Machine-learning estimates, not calculations

rutile GeO₂ (space group P4₂/mnm, No. 136), bromine hopping between interstitial positions, 3+ charge state
functional: ML-hybrid DFT (HSE06)
migration barrier: 1.39 eV